## melt-quenched amorphous Si$_{0.35}$Al$_{0.33}$Y$_{0.32}$O$_{1.22}$N$_{0.3}$
an ML model of a learned potential results
density: 3.67 g/cm³

## Ni3Cu5 (Cmmm), neutral Cu vacancy, Cu-rich
ML-DFT (r2SCAN) results
formation energy: 1.33 eV

## rhombohedral DyScMn$_{7}$Si$_{2}$ (R3)
ML-DFT (r2SCAN) results
remark: 4f levels left out
estimated band gap: 0.00 eV

## cubic Ag$_{6}$Al$_{2}$NpF (Fm$\bar{3}$m)
ML-DFT (r2SCAN) results
plasma frequency: 4.03 eV

## monoclinic KLa$_{4}$CdTe$_{4}$(010) (C2/m)
ML-r²SCAN+rVV10 results
surface energy: 0.60 J/m²

## La2Sn5 on GaN(000-1)
ML-r²SCAN with HSE06 band edges results
remark: this method failed a lab check
electron barrier: 1.23 eV

## amorphous Si46Ti36La18 oxynitride with 34% N
an ML model of a learned potential results
density: 4.07 g/cm³

## triclinic NaCeP$_{2}$S$_{6}$ (P$\bar{1}$)
ML-r²SCAN+D4 results
mean lattice thermal conductivity with one isotope of each element at 300 K by the Boltzmann equation in r2SCAN: 0.89 W/(m K)

## ScGa2AlO6 (C2/c)
ML-hybrid DFT (HSE06) results
estimated band gap: 5.16 eV

## rhombohedral Cs$_{4}$PrDy$_{2}$BiSeS$_{7}$ (R3m)
ML-DFT (r2SCAN) results
remark: 4f levels left out
estimated band gap: 2.31 eV

## orthorhombic Mg$_{3}$Zn$_{3}$Ni$_{2}$S$_{4}$O$_{4}$ (Pmmm)
ML-DFT (r2SCAN) results
static dielectric constant: 13.4

## monoclinic CaHf$_{6}$TiN$_{7}$ (P2)
ML-DFT (r2SCAN) results
bulk modulus: 237 GPa